# Properties predicted by machine learning

[ML-DFT (r2SCAN)] BaPdGa in No. 62: shear modulus = 13.7 GPa
[ML-DFT (r2SCAN)] CuZn₃As₄O₁₄ in No. 4: shear modulus = 40.8 GPa
[ML-DFT (r2SCAN)] cerium dialuminide (CeAl₂) in No. 191: shear modulus = 53 GPa
[ML-r2SCAN+D4] Bi₂AlS₄I in No. 12: shear modulus = 21.3 GPa
[ML-DFT (r2SCAN)] Co₂NiZn in No. 123: shear modulus = 78 GPa
[ML-DFT (r2SCAN)] MgPdAl in No. 62: shear modulus = 32.4 GPa
[ML-DFT (r2SCAN)] TiPt₆Al in No. 123: shear modulus = 105 GPa
[ML-DFT (r2SCAN)] Gd₂MgSiO₆ in No. 14: shear modulus = 108 GPa